Estimated by a model fitted to DFT

4H-silicon carbide, Ni-vacancy pair (Ni_i–V_Si) by ML-predicted hybrid DFT (HSE06) -> pairing energy (positive means attraction) for E_F at midgap 2.87 eV
monoclinic hafnia, P-Mg pair (P_Hf–Mg_Hf) by ML-estimated hybrid DFT (HSE06) -> pairing energy (positive means attraction) for Fermi level at the host's own trapped hole's level 0.43 eV
h-boron nitride, I-B pair (I_N–B_N) by estimated hybrid DFT (HSE06) (remark: shallow levels aren't counted) -> (+/0) level relative to the valence band maximum 3.07 eV
wurtzite GaN (P63mc), Na on Ga's site next to Na on Ga's site by surrogate hybrid DFT (HSE06) -> pairing energy (positive means attraction) for E_F at the CBM -1.84 eV
theta-aluminum oxide (No. 12), N-B pair (N_i–B_Al) by surrogate hybrid DFT (HSE06) (remark: shallow levels aren't counted) -> (2+/+) level's depth below the conduction band minimum 5.37 eV
β-silicon nitride, Y-O pair (Y_Si–O_N) by estimated hybrid DFT (HSE06) -> pairing energy (positive means attraction) for O_N (q = +1) + Y_Si (q = 0) → (O_N-Y_Si) (q = +1) 1.26 eV
monoclinic zirconium dioxide (No. 14), O-Al pair (O_i–Al_Zr) by ML-predicted hybrid DFT (HSE06) -> pairing energy (positive means attraction) for Al_Zr (q = -1) + O_i (q = -2) → (Al_Zr-O_i) (q = -3) 0.05 eV
hexagonal La2O3 (P-3m1), C on La's site next to Mg on La's site by ML-predicted hybrid DFT (HSE06) (remark: shallow levels aren't counted) -> (0/4-) level relative to the valence band maximum 4.14 eV
zinc-blende ZnSe (No. 216), interstitial As (As_i) diffusion, q = +2 by ML-DFT (r2SCAN) -> migration barrier 0.62 eV
zinc-blende ZnS, Cu-Cr pair (Cu_i–Cr_i) by ML-estimated hybrid DFT (HSE06) (remark: shallow levels aren't counted) -> (0/-) level relative to the valence band maximum 2.96 eV
cubic carbon (No. 227), F-Pd pair (F_i–Pd_C) by ML-estimated hybrid DFT (HSE06) -> pairing energy (positive means attraction) for Pd_C (q = -1) + F_i (q = -1) → (Pd_C-F_i) (q = -2) 0.02 eV
rutile germania, Cl-As pair (Cl_O–As_Ge) by ML-estimated hybrid DFT (HSE06) -> pairing energy (positive means attraction) for E_F at the CBM 0.96 eV
TiO2 (P42/mnm), Ge migration by the interstitial mechanism, rutile, charge 0 by estimated DFT (r2SCAN) -> migration barrier 0.89 eV
β-Ga2O3 (C2/m), C on O's site next to Mo on Ga's site by ML-hybrid DFT (HSE06) -> pairing energy (positive means attraction) for neutral pair from neutral constituents 0.9 eV
wurtzite AlN (P63mc), Zn on Al's site next to interstitial O by surrogate hybrid DFT (HSE06) (remark: shallow levels aren't counted) -> (0/-) level relative to the valence band maximum 1.35 eV
c-silicon, Zn-Au pair (Zn_Si–Au_Si) by estimated hybrid DFT (HSE06) -> pairing energy (positive means attraction) for Au_Si (q = 0) + Zn_Si (q = -2) → (Au_Si-Zn_Si) (q = -2) 1.12 eV
wurtzite ZnO (P63mc), Ca on Zn's site next to a vacancy of Zn by ML-predicted hybrid DFT (HSE06) -> pairing energy (positive means attraction) for Ca_Zn (q = 0) + V_Zn (q = -1) → (Ca_Zn-V_Zn) (q = -1) 0.35 eV
cubic Y2O3 (Ia-3), Ca on Y's site next to Cl on O's site by estimated hybrid DFT (HSE06) (remark: shallow levels aren't counted) -> (3+/2+) level relative to the valence band maximum 0.17 eV
cubic gallium antimonide, Zr-O pair (Zr_Ga–O_Sb) by ML-predicted hybrid DFT (HSE06) -> pairing energy (positive means attraction) for O_Sb (q = +1) + Zr_Ga (q = +1) → (O_Sb-Zr_Ga) (q = +2) 0.3 eV
monoclinic ordered Hf0.5Zr0.5O2 (No. 7), vacancy-Re pair (V_Zr–Re_Zr), chemically ordered alloy by ML-estimated hybrid DFT (HSE06) (remark: shallow levels aren't counted) -> (-/2-) level relative to the valence band maximum 3.27 eV